Surrogate-model predictions

[surrogate r²SCAN+rVV10] NaF (100)/LaOCl (001) interface: work of separation = 0.2 J/m²
[surrogate r²SCAN+rVV10] Cmcm TiSi2(010) on I4/m Ti5Te4(110): work of separation = 1.8 J/m²
[surrogate r²SCAN+rVV10] Ru4Si3 (001)/Bi2GeO5 (110) interface (remark: this method failed a lab check: work of separation): work of separation = 1.8 J/m²
[surrogate r²SCAN+rVV10] SrCl2 (110)/TaON (100) interface: work of separation = 0.9 J/m²
[surrogate r²SCAN+rVV10] MgB2 (10-11)/bcc W (100) interface: work of separation = 4.3 J/m²
[surrogate r²SCAN+rVV10] Ni(001) on WO2(100) (tugarinovite structure) (remark: this method has passed no lab check, and failed one on pairs that react): work of separation = 2.6 J/m²
[surrogate r²SCAN+rVV10] MoP (10-11)/WSi2 (001) interface: work of separation = 3.4 J/m²
[surrogate r²SCAN+rVV10] cubic PbTiO3 (100)/PrOCl (001) interface: work of separation = 0.8 J/m²
[surrogate r²SCAN+rVV10] Pb (001) in contact with CdF2 (110) (remark: this method failed a lab check: a work of adhesion's change between two substrates): work of separation = 0.6 J/m²
[surrogate r²SCAN+rVV10] Fm-3m BaF2(111) on Cmcm Ta3N5(001): work of separation = 1.2 J/m²
[surrogate r²SCAN+rVV10] PrCd (100)/Si (100) interface (remark: this method failed a lab check: work of separation): work of separation = 3.7 J/m²
[surrogate r²SCAN+rVV10] Pm-3m YZn(100) on Pm-3m PdCu3(100): work of separation = 3.7 J/m²